Throughout this document, values are a machine-learned model's estimates of what the named functional would produce, not calculations or measurements. Some random noise has been added.

Our ML-estimated DFT-r2SCAN estimate of the best-site segregation energy for the niobium interstitial at the junction of amorphous Ge0.3Si0.7O2 and silicon(001) (remark: an idealized interface; a learned potential made the glass) is -3.6 eV.
For tin at a site normally held by Si at the buried interface of amorphous tin dioxide-covered silicon(001) (remark: an idealized interface; a learned potential made the glass), the interface segregation energy at the ML-estimated DFT-r2SCAN level of theory is -0.4 eV.
The short answer is that the ML-estimated DFT-r2SCAN segregation energy for a single aluminum atom replacing Ge placed at the vanadium disilicide (CrSi2 type)-on-germanium(111) interface (remark: an idealized interface) is -0.64 eV.
Within the ML-estimated DFT-r2SCAN approximation, the segregation energy (final minus initial energy as the dopant leaves the semiconductor interior for the best interface site) for tungsten at an interstitial site at the buried interface of scandium arsenide (rock salt)-covered silicon(001) (remark: an idealized interface) takes the value -2.0 eV.
The ML-estimated DFT-r2SCAN prediction for the dopant segregation energy (positive if the dopant prefers the semiconductor interior to every interface site) of the Be_Ge substitutional defect at the interface of germanium(110) with an overlayer of vanadium (bcc) (remark: an idealized interface) is about -1.3 eV.
If ML-estimated DFT-r2SCAN is used for substitutional beryllium where Pt2Ge meets silicon(001) (remark: an idealized interface), the resulting segregation energy is -2.5 eV.
The ML-estimated DFT-r2SCAN functional places the segregation energy for an interstitial silver atom at the bismuth/germanium(111) interface (remark: an idealized interface) at -1.32 eV.
